A fitted model's guesses for known or invented materials.

Crystal & Space group & Method & Result \\
\hline
CaRb$_4$F$_6$ & P2$_1$ & ML-r²SCAN & hole mass 20.9 m_0 \\
VGd$_2$O$_5$ & P2$_1$/m & ML-HSE06 with spin-orbit coupling where it matters, averaged at 300 K, over all directions & avg. m$_h$* at the HSE06 level 7.0 m_0 \\
ZnRb$_2$Se$_2$ & Pbam & ML-r²SCAN+rVV10 & hole mass 2.16 m_0 \\
Rb2MoAs2O9 & P-1 & ML-r²SCAN & hole mass 15.0 m_0 \\
AlPrO$_3$ & C2/c & ML-r²SCAN & hole mass 3.5 m_0 \\
K2MgGeS4 & I-42m & ML-r²SCAN, averaged at 300 K, over all directions & average hole effective mass 1.73 m_0 \\
RhBeRbSe$_3$ & Cmcm & ML-r²SCAN & hole mass 1.08 m_0 \\
Y$_2$MgSe$_4$ & R$\bar{3}$m & ML-r²SCAN+rVV10 & hole mass 0.98 m_0 \\
C$_{15}$H$_{14}$F$_2$O$_3$S & P$\bar{1}$ & ML-r²SCAN+rVV10 & hole mass 11.9 m_0 \\
Mg4BeSi10O25 & Ccc2 & ML-r²SCAN & hole mass 10.4 m_0 \\
Ga$_{14}$H$_{13}$N$_3$OS & P$\bar{1}$ & ML-r²SCAN+rVV10 & hole mass 2.46 m_0 \\
Be$_2$RbNaF$_6$ & P2/c & ML-r²SCAN & hole mass 17.9 m_0 \\
LaCaLi$_4$SbTe$_2$Se & P3m1 & ML-r²SCAN+rVV10 & hole mass 0.58 m_0 \\
SnOHBr & R3m & ML-r²SCAN+rVV10 & hole mass 1.04 m_0 \\
GaLiSeS & Cc & ML-r²SCAN & hole mass 0.82 m_0 \\
BTe & Fmm2 & ML-r²SCAN+rVV10 & hole mass 0.43 m_0 \\
NaCs$_2$As$_3$O$_9$ & P2$_1$/c & ML-r²SCAN & hole mass 27.4 m_0 \\
KRb4LiTa2O8 & Pbcm & ML-r²SCAN+rVV10, averaged at 300 K & average hole effective mass 11.1 m_0 \\
Sn$_3$O$_5$ & P2/m & ML-r²SCAN+rVV10 & hole mass 1.29 m_0 \\
LiCs$_3$P$_2$O$_7$ & C222$_1$ & ML-r²SCAN & hole mass 15.2 m_0 \\
UK$_6$Si$_6$As$_4$S$_{12}$ & P1 & ML-r²SCAN+rVV10 & hole mass 7.8 m_0 \\
Ti$_3$Ta$_6$HfN$_2$O$_{28}$ & P1 & ML-r²SCAN+rVV10 & hole mass 7.6 m_0 \\
AlCsCl$_4$ & Pnma & ML-r²SCAN+rVV10 & hole mass 5.8 m_0 \\
Nb$_3$BiAgNa$_{11}$O$_{16}$ & Cm & ML-r²SCAN & hole mass 12.1 m_0 \\